Surrogate-model predictions for real and hypothetical materials:

ML-r2SCAN+rVV10 gives BaYAgTe3 (space group P21/m) (remark: without LO-TO splitting) a highest-frequency Γ mode without LO–TO splitting of 167 cm^-1.